Surrogate-model predictions

[estimated r2SCAN+rVV10] monoclinic CuAl (001) on a cubic NbRuSb (100) substrate (remark: this method failed a lab check: work of separation): work of separation per unit area = 2.73 J/m2
[estimated r2SCAN+rVV10] P6/mmm MgB2(10-10) on I41/a ZrGeO4(112) (remark: this method failed a lab check: work of separation): work of separation per unit area = 2.79 J/m2
[estimated r2SCAN+rVV10] P63/mmc V2AlC(0001) on I-4 Ti3Ge(101): work of separation per unit area = 4.35 J/m2
[estimated r2SCAN+rVV10] Fm-3m Pb(111) on R-3m TlBiS2(10-14) (remark: this method failed a lab check: work of separation): work of separation per unit area = 0.65 J/m2